Output of a DFT surrogate for known or invented materials

Compound & Space group & Theory & Optical anisotropy Δn (589 nm) \\
\hline
orthorhombic ScCs$_2$AtBr$_5$ & #42 & ML-r2SCAN+rVV10 shifted to the HSE06 gap & 0.37 \\
monoclinic C$_2$H$_9$BKN & #14 & ML-r2SCAN+rVV10 shifted to the HSE06 gap & 0.0233 \\
C15H18INO & P-1 & ML-r2SCAN+rVV10 shifted to the HSE06 gap & 0.31 \\
monoclinic Nb$_4$Bi$_5$RbO$_{18}$ & #8 & ML-r2SCAN shifted to the HSE06 gap with spin–orbit coupling & 0.066 \\
rhombohedral BiNaO$_2$ & #166 & ML-r2SCAN+rVV10 shifted to the HSE06 gap & 0.28 \\
rhombohedral FrPTe$_2$ & #166 & ML-r2SCAN+rVV10 shifted to the HSE06 gap & 1.32 \\
orthorhombic Bi$_2$AlLiCs$_2$ & #72 & ML-r2SCAN shifted to the HSE06 gap with spin–orbit coupling & 0.48 \\
Fr$_{2}$SrBr$_{2}$H$_{2}$ & P$\bar{3}$, No. 147 & ML-r2SCAN shifted to the HSE06 gap with spin–orbit coupling & 0.0142 \\
orthorhombic Sc$_3$CsS$_5$ & #62 & ML-r2SCAN+rVV10 shifted to the HSE06 gap & 0.119 \\
monoclinic NpMgK$_2$Se$_4$ & #10 & ML-r2SCAN+rVV10 shifted to the HSE06 gap & 0.34 \\
CaSnSi2O7 & C2 & ML-r2SCAN shifted to the HSE06 gap & 0.0247 \\
Y3Ga5S12 & P21/m & ML-r2SCAN shifted to the HSE06 gap & 0.063 \\
triclinic Ag$_8$Th$_4$Rb$_7$KTe$_{16}$ & #2 & ML-r2SCAN+rVV10 shifted to the HSE06 gap & 0.26 \\
monoclinic MoAlO$_4$F & #12 & ML-r2SCAN shifted to the HSE06 gap & 0.057 \\
BaDy2Zr2Se5S3 & Cc & ML-r2SCAN+rVV10 shifted to the HSE06 gap & 0.247 \\
orthorhombic NiCu$_2$SeO$_6$ & #24 & ML-r2SCAN+U shifted to the HSE06 gap & 0.129 \\
rhombohedral SrNaF$_3$ & #161 & ML-r2SCAN shifted to the HSE06 gap & 0.0042 \\
Li4AlInAg2As4 & C2/c & ML-r2SCAN+rVV10 shifted to the HSE06 gap & 0.28 \\
monoclinic Y$_3$AcH$_8$Br$_4$O$_8$ & #11 & ML-r2SCAN shifted to the HSE06 gap & 0.034 \\
triclinic C$_8$H$_{14}$AgNO$_5$S & #2 & ML-r2SCAN+rVV10 shifted to the HSE06 gap & 0.196 \\
monoclinic germanium disulfide (GeS$_2$) & #14 & ML-r2SCAN+rVV10 shifted to the HSE06 gap & 0.101 \\
monoclinic Mg$_2$LiKSi$_4$O$_{10}$F$_2$ & #14 & ML-r2SCAN+rVV10 shifted to the HSE06 gap & 0.0135 \\
monoclinic RuTlI$_6$ & #5 & ML-r2SCAN+rVV10 shifted to the HSE06 gap & 0.64 \\
triclinic Sr$_3$Ge$_6$O$_9$N$_4$ & #1 & ML-r2SCAN shifted to the HSE06 gap & 0.036 \\